Estimates for ideal, clean interfaces

crystal & theory & remark & result \\
\hline
film of Pt$_{3}$Sn(111) on SrF$_{2}$(110) & ML-r2SCAN+rVV10 & this method failed a lab check: a work of adhesion's change between two substrates & work of separation (WoS) 0.51 J/m^2 \\
Ni(111) on NbC(110) (rock salt structure) & ML-r2SCAN+rVV10 & this method has passed no lab check, and failed one on pairs that react & work of separation (WoS) 4.41 J/m^2 \\
TaN(10-11) (P-6m2)/tetragonal Cu$_{2}$S(101) & ML-r2SCAN+rVV10 & this method failed a lab check: work of separation & work of interfacial separation 2.66 J/m^2 \\
P6/mmm TaB2(10-11) on I4/mmm WSi2(001) & ML-r2SCAN+rVV10 & - & work of interfacial separation 2.71 J/m^2 \\
chalcopyrite AgAlTe$_{2}$(110)/monoclinic As$_{2}$Se$_{3}$(010) & ML-r2SCAN+rVV10 & - & work of interfacial separation 0.32 J/m^2 \\
film of CoAl(110) on Pb-ended PbTiO$_{3}$(100) & ML-r2SCAN+rVV10 & this method failed a lab check: a work of adhesion's change between two substrates & work of separation (WoS) 1.32 J/m^2 \\
body-centered cubic Mo(110)/CaFe2O4-type SrY$_{2}$O$_{4}$(101) & ML-r2SCAN+rVV10 & this method failed a lab check: work of separation & work of interfacial separation 1.5 J/m^2 \\
Fm-3m ThP(100) on F-43m CdSe(100) & ML-r2SCAN+rVV10 & this method failed a lab check: work of separation & work of interfacial separation 1.29 J/m^2 \\
orthorhombic NiGe(001)/orthorhombic LaAsTe(001) & ML-r2SCAN+rVV10 & this method failed a lab check: work of separation & work of interfacial separation 1.24 J/m^2 \\
Pnnm Zr2Se(100) on P6/mmm YGa2(11-20) & ML-r2SCAN+rVV10 & - & work of interfacial separation 1.71 J/m^2 \\
orthorhombic Pd$_{3}$Te$_{2}$(010)/MgCu2-type YPt$_{2}$(111) & ML-r2SCAN+rVV10 & - & work of interfacial separation 2.97 J/m^2 \\
cubic Fe(100)/cubic CuI(100) & ML-r2SCAN+rVV10 & this method failed a lab check: work of separation & work of interfacial separation 1.2 J/m^2 \\
hexagonal MgB$_{2}$(0001)/monoclinic In$_{2}$Ge$_{2}$O$_{7}$(110) & ML-r2SCAN+rVV10 & this method failed a lab check: work of separation & work of interfacial separation 2.57 J/m^2 \\
L12 TmIn$_{3}$(100)/D019 Ti$_{3}$Al(10-10) & ML-r2SCAN+rVV10 & - & work of interfacial separation 2.91 J/m^2 \\
Fm-3m NaCl(110) on I-42d CuAlSe2(110) & ML-r2SCAN+rVV10 & - & work of interfacial separation 0.69 J/m^2 \\
B2 HoHg(110)/hexagonal TaB$_{2}$(10-12) & ML-r2SCAN+rVV10 & - & work of interfacial separation 3.13 J/m^2 \\
tetragonal InGaP$_{2}$(112) [zincblende (110)]/mullite-type Bi$_{2}$Al$_{4}$O$_{9}$(010) & ML-r2SCAN+rVV10 & - & work of interfacial separation 0.53 J/m^2 \\
body-centered cubic W(100)/rhombohedral Ca$_{2}$AsI(10-14) & ML-r2SCAN+rVV10 & this method failed a lab check: work of separation & work of interfacial separation 1.63 J/m^2 \\
tetragonal Zr$_{3}$Te(110)/tetragonal Sn(100) & ML-r2SCAN+rVV10 & - & work of interfacial separation 3.15 J/m^2 \\
rhombohedral As(0001)/cubic CdTe(100) & ML-r2SCAN+rVV10 & this method failed a lab check: work of separation & work of interfacial separation 0.31 J/m^2 \\
monoclinic Cu$_{6}$Sn$_{5}$(001)/hexagonal ScB$_{2}$(11-20) & ML-r2SCAN+rVV10 & - & work of interfacial separation 3.03 J/m^2 \\
orthorhombic ZnSiN$_{2}$(100)/tetragonal LaCuOSe(101) & ML-r2SCAN+rVV10 & - & work of interfacial separation 1.53 J/m^2 \\
cubic C(111)/tetragonal CuGaS$_{2}$(110) & ML-r2SCAN+rVV10 & - & work of interfacial separation 1.79 J/m^2 \\
Pm-3m NiAl(110) on P4/mmm FePt(101) & ML-r2SCAN+rVV10 & - & work of interfacial separation 3.78 J/m^2 \\
Sn(100) on V2C(111) (ζ-Fe2N structure) & ML-r2SCAN+rVV10 & this method has passed no lab check, and failed one on pairs that react & work of separation (WoS) 2.48 J/m^2 \\
R-3m Pt3Te4(0001) on Fm-3m Ag(100) & ML-r2SCAN+rVV10 & - & work of interfacial separation 1.17 J/m^2 \\
monoclinic Pt$_{5}$Se$_{4}$(001)/antifluorite Rh$_{2}$P(110) & ML-r2SCAN+rVV10 & - & work of interfacial separation 1.8 J/m^2 \\
B32 LiGa(111)/hexagonal K$_{3}$As(0001) & ML-r2SCAN+rVV10 & this method failed a lab check: work of separation & work of interfacial separation 0.62 J/m^2 \\
cubic TaN(100)/cubic ZrC(100) & ML-r2SCAN+rVV10 & - & work of interfacial separation 1.96 J/m^2 \\
hexagonal LaGa$_{2}$(10-12)/cubic CsH(110) & ML-r2SCAN+rVV10 & this method failed a lab check: work of separation & work of interfacial separation 0.9 J/m^2 \\
antifluorite Ir$_{2}$P(100)/monoclinic Al$_{2}$O$_{3}$(100) & ML-r2SCAN+rVV10 & this method failed a lab check: work of separation & work of interfacial separation 1.63 J/m^2 \\
NaCl-type HgPo(110)/tetragonal Nb$_{5}$Ge$_{3}$(110) & ML-r2SCAN+rVV10 & - & work of interfacial separation 2.55 J/m^2 \\